Surrogate-model predictions:

[ML-r2SCAN+rVV10] amorphous Al54Ta46 oxide (remark: a learned potential made the glass): formation energy = -3.11 eV/atom
[ML-r2SCAN+rVV10] glassy SiHfON (26.2 at.% Si, 8.3 at.% Hf, 58.3 at.% O and 7.2 at.% N) (remark: a learned potential made the glass): formation energy = -2.87 eV/atom
[ML-DFT-r2SCAN] melt-quenched amorphous Fe-B-Ir (19 at.% B and 13 at.% Ir, balance Fe) (remark: a learned potential made the glass): formation energy = 0.01 eV/atom
[ML-r2SCAN+rVV10] glassy Ge-Hf-O (cation ratio Ge:Hf = 81:19) (remark: a learned potential made the glass): formation energy = -2.07 eV/atom
[ML-r2SCAN+rVV10] amorphous Bi47Mo41Ti12 oxide (remark: a learned potential made the glass): formation energy = -2.07 eV/atom
[ML-r2SCAN+rVV10] glassy tungsten strontium boron oxide (Sr/(W+Sr+B) = 0.28, B/(W+Sr+B) = 0.04) (remark: a learned potential made the glass): formation energy = -2.56 eV/atom
[ML-r2SCAN+rVV10] amorphous Ti43Hf36Ga21 oxide (remark: a learned potential made the glass): formation energy = -3.23 eV/atom
[ML-r2SCAN+rVV10] glassy Te-Se-As-Sn (20 at.% Se, 10 at.% As and 4 at.% Sn, balance Te) (remark: a learned potential made the glass): formation energy = 0.07 eV/atom
[ML-r2SCAN+rVV10] amorphous Hf49Ge35Nb16 oxide (remark: a learned potential made the glass): formation energy = -2.87 eV/atom
[ML-r2SCAN+rVV10] glassy In-Se-Si (40 at.% Se and 14 at.% Si, balance In) (remark: a learned potential made the glass): formation energy = -0.37 eV/atom
[ML-r2SCAN+rVV10] glassy La-B-O (cation ratio La:B = 84:16) (remark: a learned potential made the glass): formation energy = -3.57 eV/atom
[ML-r2SCAN+rVV10] glassy indium tin gallium zinc oxide (Sn/(In+Sn+Ga+Zn) = 0.15, Ga/(In+Sn+Ga+Zn) = 0.08, Zn/(In+Sn+Ga+Zn) = 0.05) (remark: a learned potential made the glass): formation energy = -1.78 eV/atom
[ML-r2SCAN+rVV10] glassy Se-Sb-Te-Ge (31 at.% Sb, 26 at.% Te and 5 at.% Ge, balance Se) (remark: a learned potential made the glass): formation energy = -0.10 eV/atom
[ML-r2SCAN+rVV10] amorphous Mo42La31Si27 oxide (remark: a learned potential made the glass): formation energy = -2.94 eV/atom
[ML-r2SCAN+rVV10] glassy silicon aluminum hafnium oxide (Al/(Si+Al+Hf) = 0.37, Hf/(Si+Al+Hf) = 0.26) (remark: a learned potential made the glass): formation energy = -3.23 eV/atom
[ML-r2SCAN+rVV10] glassy indium zinc gallium hafnium oxide (Zn/(In+Zn+Ga+Hf) = 0.24, Ga/(In+Zn+Ga+Hf) = 0.22, Hf/(In+Zn+Ga+Hf) = 0.08) (remark: a learned potential made the glass): formation energy = -1.97 eV/atom
[ML-r2SCAN+rVV10] glassy titanium tungsten hafnium oxide (W/(Ti+W+Hf) = 0.19, Hf/(Ti+W+Hf) = 0.09) (remark: a learned potential made the glass): formation energy = -3.08 eV/atom
[ML-r2SCAN+rVV10] amorphous Hf76Mg24 oxide (remark: a learned potential made the glass): formation energy = -3.59 eV/atom
[ML-r2SCAN+rVV10] glassy B0.856C0.089N0.056:H (10 at.% H, 2.464 g/cm3) (remark: a learned potential made the glass): formation energy = 0.13 eV/atom
[ML-r2SCAN+rVV10] amorphous B47Ca33Si20 oxide (remark: a learned potential made the glass): formation energy = -2.94 eV/atom
[ML-r2SCAN+rVV10] glassy Nb-P-H (14 at.% P and 12 at.% H, balance Nb, 1.926 g/cm3) (remark: a learned potential made the glass): formation energy = -0.22 eV/atom
[ML-r2SCAN+rVV10] glassy Si-Ge-Sb (19 at.% Ge and 8 at.% Sb, balance Si) (remark: a learned potential made the glass): formation energy = 0.21 eV/atom
[ML-r2SCAN+rVV10] amorphous Sb29Se33S38 (remark: a learned potential made the glass): formation energy = -0.09 eV/atom
[ML-r2SCAN+rVV10] glassy zinc indium aluminum oxide (In/(Zn+In+Al) = 0.41, Al/(Zn+In+Al) = 0.13) (remark: a learned potential made the glass): formation energy = -1.88 eV/atom
[ML-r2SCAN+rVV10] glassy SiMgON (28.1 at.% Si, 13.9 at.% Mg, 33.6 at.% O and 24.4 at.% N) (remark: a learned potential made the glass): formation energy = -2.14 eV/atom
[ML-r2SCAN+rVV10] glassy titanium magnesium zirconium oxide (Mg/(Ti+Mg+Zr) = 0.27, Zr/(Ti+Mg+Zr) = 0.15) (remark: a learned potential made the glass): formation energy = -3.31 eV/atom
[ML-r2SCAN+rVV10] glassy S-Sb-Ge (32 at.% Sb and 30 at.% Ge, balance S) (remark: a learned potential made the glass): formation energy = -0.07 eV/atom
[ML-r2SCAN+rVV10] glassy SiCaON (25.8 at.% Si, 15.1 at.% Ca, 43.7 at.% O and 15.4 at.% N) (remark: a learned potential made the glass): formation energy = -2.64 eV/atom
[ML-r2SCAN+rVV10] glassy Sb-Ge-Te-Se (32 at.% Ge, 20 at.% Te and 3 at.% Se, balance Sb) (remark: a learned potential made the glass): formation energy = 0.11 eV/atom
[ML-r2SCAN+rVV10] glassy Se-S-Sb-Te (26 at.% S, 18 at.% Sb and 17 at.% Te, balance Se) (remark: a learned potential made the glass): formation energy = -0.01 eV/atom
[ML-r2SCAN+rVV10] glassy In-Se-S (33 at.% Se and 23 at.% S, balance In) (remark: a learned potential made the glass): formation energy = -0.59 eV/atom
[ML-r2SCAN+rVV10] glassy aluminum titanium lanthanum oxide (Ti/(Al+Ti+La) = 0.16, La/(Al+Ti+La) = 0.11) (remark: a learned potential made the glass): formation energy = -3.32 eV/atom